Machine-learning estimates, not calculations

With surrogate HSE06, we obtain for Ca on Si's site next to N on O's site in alpha-quartz SiO2 (space group P3221) (remark: shallow levels aren't counted) a (2+/+) thermodynamic transition level above the valence band edge of 1.45 eV. Calculations on a vacancy–Mn defect pair (V_Si–Mn_i) in diamond cubic Si (space group #227) with ML-predicted HSE06 (remark: shallow levels aren't counted) yield a (+/0) thermodynamic transition level above the valence band edge of 0.36 eV.